Machine-learning estimates, not calculations

When RbI(110) with a TiCoSb(110) overlayer is calculated with ML-r2SCAN+rVV10, the ideal work of separation (W_sep) is 0.65 J m-2.
When Hf5Te4(110) with a Ti5Te4(110) overlayer is calculated with ML-r2SCAN+rVV10, the ideal work of separation (W_sep) is 0.75 J m-2.
When Si2N2O(110) with an Al(100) overlayer is calculated with ML-r2SCAN+rVV10 (remark: this method failed a lab check: work of separation), the ideal work of separation (W_sep) is 1.62 J m-2.
We ran ML-r2SCAN+rVV10 on ZnO(0001)B with an AlN(0001)A overlayer and found that its ideal work of separation (W_sep) is 4.56 J m-2.
When tetragonal PbTiO3(100) with a BiInO3(010) overlayer is calculated with ML-r2SCAN+rVV10, the ideal work of separation (W_sep) is 1.55 J m-2.
When Cu2GeTe3(010) with a Nb5Se4(100) overlayer is calculated with ML-r2SCAN+rVV10, the ideal work of separation (W_sep) is 0.44 J m-2.
We ran ML-r2SCAN+rVV10 on Ag3PSe4(010) with a Cu(100) overlayer (remark: this method failed a lab check: work of separation) and found that its ideal work of separation (W_sep) is 1.44 J m-2.
When AlSb(110) with an Y2O3(110) overlayer is calculated with ML-r2SCAN+rVV10, the ideal work of separation (W_sep) is 0.88 J m-2.
When Mo3Ge(100) with an In(110) overlayer is calculated with ML-r2SCAN+rVV10, the ideal work of separation (W_sep) is 2.73 J m-2.
We ran ML-r2SCAN+rVV10 on Ho2O2Se(0001) with a ZrN(100) overlayer (remark: this method failed a lab check: work of separation) and found that its ideal work of separation (W_sep) is 1.85 J m-2.
We ran ML-r2SCAN+rVV10 on Sr3P2O8(0001) with an α-W(110) overlayer (remark: this method failed a lab check: work of separation) and found that its ideal work of separation (W_sep) is 0.55 J m-2.
We ran ML-r2SCAN+rVV10 on Ba3SnO(110) with a PrH2(110) overlayer and found that its ideal work of separation (W_sep) is 0.8 J m-2.
We ran ML-r2SCAN+rVV10 on AlGaN2(110) [wurtzite (10-10)] with a Ta2AlC(0001) overlayer (remark: this method failed a lab check: work of separation) and found that its ideal work of separation (W_sep) is 3.91 J m-2.
We ran ML-r2SCAN+rVV10 on Ba(110) on top of C(110) (diamond type) (remark: this method failed its lab check) and found that its separation work is 2.54 J m-2.
When AgLaOS(001) with a Hf2Si(101) overlayer is calculated with ML-r2SCAN+rVV10 (remark: this method failed a lab check: work of separation), the ideal work of separation (W_sep) is 2.64 J m-2.
When NaRhO2(0001) with a ZrIr3(111) overlayer is calculated with ML-r2SCAN+rVV10 (remark: this method failed a lab check: work of separation), the ideal work of separation (W_sep) is 0.97 J m-2.
When ScAs(100) with an YRh2(110) overlayer is calculated with ML-r2SCAN+rVV10, the ideal work of separation (W_sep) is 2.38 J m-2.
We ran ML-r2SCAN+rVV10 on ThTe(100) with a Co2B(101) overlayer and found that its ideal work of separation (W_sep) is 4.78 J m-2.
When Ag(100) with a Na(110) overlayer is calculated with ML-r2SCAN+rVV10, the ideal work of separation (W_sep) is 1.17 J m-2.
When I4/mcm Ta2Si(112) on P-3m1 Sb2Te(0001) is calculated with ML-r2SCAN+rVV10, the ideal work of separation (W_sep) is 2.21 J m-2.
We ran ML-r2SCAN+rVV10 on cubic ZrO2(110) with a TaAs(103) overlayer (remark: this method failed a lab check: work of separation) and found that its ideal work of separation (W_sep) is 1.21 J m-2.
We ran ML-r2SCAN+rVV10 on Dy2O3(110) with a Pb(110) overlayer (remark: this method failed a lab check: work of separation) and found that its ideal work of separation (W_sep) is 0.77 J m-2.
When P-421m BaS3(100) on R3m InSe(0001) is calculated with ML-r2SCAN+rVV10, the ideal work of separation (W_sep) is 0.31 J m-2.
We ran ML-r2SCAN+rVV10 on Fm-3m TiN(100) on F-43m InAs(110) (remark: this method failed a lab check: work of separation) and found that its ideal work of separation (W_sep) is 0.79 J m-2.